Read every value below as a machine-learned estimate of what the stated method would give, not as a calculation or measurement. Some random noise has been added.

The estimated HSE06 number for the defect-pair binding energy (all species neutral, positive for attraction) of GaAs (F-43m) containing substitutional Ba on the Ga site and a single B interstitial as nearest neighbours is about 1.7 eV.
Density functional theory with estimated HSE06 puts the pair binding energy (energy of the isolated neutral defects minus that of the neutral pair) for the first-neighbour pair formed by the Bi_As substitutional defect and a single Na atom replacing Ga in zinc-blende GaAs at about 0.39 eV.
Density functional theory with estimated HSE06 puts the neutral-pair binding energy for the nearest-neighbour configuration of the Ni_i defect and the Si-on-N substitution in wurtzite AlN at 5.4 eV.
Density functional theory with estimated HSE06 puts the association energy (energy released on pairing, with all species neutral) for substitutional Si on the Mo site next to a single Cl adatom in monolayer MoS2 at 1.5 eV.
For the first-neighbour pair formed by the Ru-on-W substitution and a single Se vacancy in monolayer WSe2, the estimated HSE06 binding energy (energy released when two neutral defects form a neutral pair) is about 0.90 eV.
Going by estimated HSE06, the pairing energy (isolated neutral defects minus neutral pair, positive if bound) for the 1NN complex of a single Cl interstitial with C at an interstitial site in ZnO should be 4.1 eV.
As for La2O3 with H substituting for O sitting right next to Nb at an interstitial site, the pair dissociation energy (energy needed to split the neutral pair into isolated neutral defects) with estimated HSE06 comes out at 2.24 eV.
Estimated HSE06 binding energy (separated minus paired, all defects neutral) for the Se-on-O substitution and Te occupying one O site on neighbouring sites in HfO2 (P21/c): 1.0 eV.
What does estimated HSE06 give for the neutral complex binding energy of interstitial Ti with an extra Pd atom between lattice sites as its nearest neighbour in Sc2O3 (Ia-3)? 1.7 eV.
The estimated HSE06 prediction for the neutral complex binding energy of C (Fd-3m) containing substitutional Ni on the C site and the Mn_C substitutional defect as nearest neighbours is 0.7 eV.
We report the estimated HSE06 binding energy for Te on the S sublattice with substitutional Mg on the Mo site as its nearest neighbour in MoS2 (P63/mmc) (remark: all defects neutral) as about 0.2 eV.
Q: What is the estimated HSE06 neutral-state binding energy for the nearest-neighbour pair of P occupying one S site and an interstitial Cl atom in bulk 2H-MoS2? A: 1.80 eV.
The estimated HSE06 value of the binding energy (separated minus paired, all defects neutral) for monolayer MoSe2 containing one Pt atom adsorbed on the sheet and the Ni adatom as nearest neighbours is 1.4 eV.
The estimated HSE06 binding energy (cost of moving the two defects far apart, all species neutral) for one Zr atom in place of a host W atom and a single W vacancy side by side in monolayer WS2 is 0.43 eV.
Going by estimated HSE06, the neutral-state binding energy for the Cl_i defect and interstitial Mn in adjacent positions in the bulk 2H-WSe2 lattice should be 1.66 eV.
